# Learned estimates of DFT results for possibly hypothetical materials (not simulated directly)

When Sr2Ca2OF6 (Fd-3m) (at 300 K) is calculated with ML-r2SCAN+U, the constant-volume heat capacity is 2.27 MJ/(m³ K).
We ran ML-r2SCAN+rVV10 on BaGaBS4 (P4/nbm) (at 300 K) and found that its median heat-carrier MFP is 28.0 nm.
We ran ML-r2SCAN on Hf10Ge3N3 (P-62m) and found that its shear wave velocity is 2.62 km s⁻¹.
We ran ML-r2SCAN on Pd6SnP (palladium tin phosphide) (I4/mmm) and found that its lightness in the CIE L*a*b* color space is 79.7.